Rough figures, taken from calculations and perturbed at random

[approximate HSE06] 4H-SiC, Al atom occupying a Si site next to F on the C site: binding energy (positive if they attract) (Fermi level at mid-gap) = 1.48 eV
[approximate HSE06] HfO2 (space group Pca21), tantalum in place of one hafnium atom beside aluminum at a hafnium site: ε(+1/0) − E_V = 0.64 eV